tetragonal Zr3GeO8(001) grown on orthorhombic IrSi(010) | ML-r2SCAN+rVV10 (remark: this method failed a lab check) | work of separation: 1.9 J/m²
MgGd2BaO5 (P41) | ML-DFT-r2SCAN | electron effective mass: 1.7 electron masses
Zn3Mn (I4/mmm), neutral manganese vacancy, Mn-rich | ML-DFT-r2SCAN | formation energy: 0.9 eV
TiTeS (R-3m) | ML-DFT-HSE06 | estimated band gap: 0.0 eV
tetragonal Zr9S2(110) grown on orthorhombic LaYO3(100) | ML-r2SCAN+rVV10 (remark: this method failed a lab check) | work of separation: 2.0 J/m²
Os2MoZn6K6O18 (C2/m) | ML-DFT-r2SCAN | hole mass: 7 m_e
Y0.5Bi0.5ScO3/Sr0.5Ca0.5SnO3 on NdScO3(001) | an ML model of a dielectric-dependent hybrid + SOC (remark: this method failed a lab check) | electron barrier from the first layer into the second: -1.3 eV
NiSrO2 (Cmcm), nitrogen dopant on an oxygen site | ML-DFT-HSE06 (remark: further charges may be stable) | transition level above valence band (0/-1): 1.5 eV
(113) Ru4Ir2Sc4DyTb surface (P-4m2) | ML-DFT-r2SCAN | work function: 3.6 eV
thallium gallium telluride (TlGaTe2) (I4/mcm), temperature: 300 | ML-r2SCAN+rVV10 | mean lattice thermal conductivity with one isotope of each element at 300 K by the Boltzmann equation in r2SCAN: 0.6 W/(m K)
HgMnWO6 (P312), (2-1-12) surface | ML-RPBE | adsorption energy of O by RPBE: 2.9 eV
trigonal GeO2(10-11) with a cubic KCl(100) overlayer | ML-r2SCAN+rVV10 with HSE06 band edges | valence offset (film less substrate): 1.1 eV
Al2ZnSrS5 (P212121), at 300 K | ML-DFT-r2SCAN | isotopically pure lattice thermal conductivity: 1.3 W/(m K)
TaSi2 contact to ZnO(0001) | ML-r2SCAN with HSE06 band edges (remark: this method failed a lab check) | electron barrier: -0.7 eV
Au3In contact to GaN(000-1) | ML-DFT-r2SCAN | interface energy: 1.0 J/m²
ZnPd3Sc4 (P4/mmm) | ML-DFT-r2SCAN | estimated band gap: 0.0 eV